Predictions of a model fitted to DFT for possibly hypothetical materials (not first-principles results):

The (011) surface of C5H15Cl2NPW (P-1) was studied in ML-r²SCAN+rVV10, where its ionization potential equals 4.22 eV.
Within ML-r²SCAN+rVV10, a (0001) slab of Mo3Ni3K8HO15 (R3) is found to have an ionization potential of 2.45 eV.
A (010) slab of LiSi6B4 (Cc) was studied in ML-r2SCAN meta-GGA, where its ionization potential equals 4.50 eV.
Within ML-r²SCAN+U, a (101) slab of Fe2CaRaO5 (P4/mmm) is found to have an ionization potential of 4.16 eV.
Within ML-r2SCAN meta-GGA, a (100) slab of magnesium molybdate (I41md) is found to have an ionization potential of 7.67 eV.
Within ML-r²SCAN+rVV10, the (-332) surface of As9S7 (P1) is found to have an ionization potential of 5.76 eV.
The (110) surface of SrLu3GaSiO9 (P21/c) was studied in ML-r²SCAN+rVV10, where its ionization potential equals 5.54 eV.
The (100) surface of P2TeO8 (P21/c) was studied in ML-r2SCAN meta-GGA, where its ionization potential equals 9.29 eV.
The (100) surface of Tb3NS3 (Pnma) was studied in ML-r²SCAN+D4 (remark: 4f levels left out), where its ionization potential equals 5.29 eV.
Within ML-r2SCAN meta-GGA, a (100) slab of TiCdSb2O8 (Cmm2) is found to have an ionization potential of 7.68 eV.
Within ML-r²SCAN+rVV10, a (001) slab of NiZnP2S6 (C2) is found to have an ionization potential of 6.15 eV.
Within ML-r²SCAN+rVV10, a (10-1) slab of HfAuBiTe4 (C2/m) is found to have an ionization potential of 4.82 eV.
Within ML-r²SCAN+rVV10, a (001) slab of FeMnO3 (Pnma) is found to have an ionization potential of 5.56 eV.
Within ML-r2SCAN meta-GGA, a (100) slab of TaBa2TlO6 (P21/c) is found to have an ionization potential of 5.73 eV.
Within ML-r2SCAN meta-GGA, the (101) surface of BeGa2S4 (I-4) is found to have an ionization potential of 6.47 eV.
Within ML-r²SCAN+rVV10, a (100) slab of AgCa4SbSe2 (I4/mmm) is found to have an ionization potential of 3.61 eV.
Within ML-r²SCAN+U, a (10-14) slab of NiCdO2 (R-3m) is found to have an ionization potential of 4.81 eV.
Within ML-r2SCAN meta-GGA, the (100) surface of La2N3H3 (Pnma) is found to have an ionization potential of 3.71 eV.
A (041) slab of CdCuSO4 (Cmcm) was studied in ML-r²SCAN+U+rVV10, where its ionization potential equals 5.69 eV.
Within ML-r²SCAN+D4, a (01-11) slab of silver bismuth disulfide (P3121) is found to have an ionization potential of 5.10 eV.
Within ML-r²SCAN+rVV10, a (001) slab of ZnRb3O2F2 (Immm) is found to have an ionization potential of 2.26 eV.
The (110) surface of Ag3PO4 (P-43n) was studied in ML-r2SCAN meta-GGA, where its ionization potential equals 5.73 eV.
A (11-26) slab of sodium cyanate (R3m) was studied in ML-r2SCAN meta-GGA, where its ionization potential equals 5.66 eV.
Within ML-r2SCAN meta-GGA, a (100) slab of scandium oxide bromide (P213) is found to have an ionization potential of 7.05 eV.